Properties predicted by machine learning (not first-principles results):

Formula	Space group	Theory	Result
a-Ga81S19	-	an ML model of a learned potential	density (d) 4.45 g/cc
CrFeP2O10	#85	ML-r2SCAN+rVV10	heat of formation -1.89 eV per atom